# Learned estimates of DFT results for real and hypothetical materials

Calculations on Sr2CaAsO6 in P-31m with ML-r²SCAN yield a resistivity times mean free path along worst axis of 69 ×10⁻¹⁶ Ω m².